Estimated by a model fitted to DFT

formula; symmetry; system; theory; result
β-Ga2O3; -; substitutional Mo on the Ga site as a nearest neighbour of Si at a site normally held by Ga; ML-HSE06; binding energy of the pair in charge state +3 -0.62 eV
3C-CSi; F-43m; complex formed by Al substituting for Si and a vanadium interstitial defect; ML-estimated HSE06; pairing energy for neutral defects (energy cost of separating the pair) 2.63 eV
baddeleyite-type HfO2; -; As at a site normally held by O paired with substitutional Zr on the Hf site at nearest-neighbour distance; ML-HSE06; binding energy (positive if they attract) (As_O(+5) + Zr_Hf(0) → As_O–Zr_Hf(+5)) 0.09 eV
alpha-quartz SiO2; P3221; O at an interstitial site and I substituting for O on neighbouring sites; estimated HSE06; reaction energy gain for I_O(+1) + O_i(-1) → I_O–O_i(0) 2.92 eV
diamond cubic Si; Fd-3m; first-neighbour pair formed by Pd on the Si sublattice and an extra Mn atom between lattice sites; ML-estimated HSE06; reaction energy gain for Pd_Si(-1) + Mn_i(+1) → Pd_Si–Mn_i(0) 1.46 eV
wurtzite GaN; -; one Fe atom in an interstitial position directly beside a single Ni interstitial; surrogate HSE06; neutral-state association energy 0.41 eV
InGaZnO4; P2/m; nearest-neighbor pair of silicon substituting for indium and lutetium substituting for gallium, an ordered alloy; ML-HSE06; neutral complex dissociation energy 0.27 eV
α-Al2O3; R-3c; complex of one Be atom in place of a host Al atom and Be substituting for Al at nearest-neighbour separation; surrogate HSE06; binding energy with the Fermi level at mid-gap -0.5 eV
HfZrO4; Pc; In-on-Zr substitution next to one Ta atom in place of a host Hf atom, an ordered alloy; ML-predicted HSE06; pair binding energy (In_Zr(-1) + Ta_Hf(+1) → In_Zr–Ta_Hf(0)) 0.27 eV
zinc-blende GaAs; -; Al on Ga's site next to a vacancy of As; ML-estimated HSE06; stabilization energy of the pair in Al_Ga(0) + v_As(-1) → Al_Ga–v_As(-1) 0.11 eV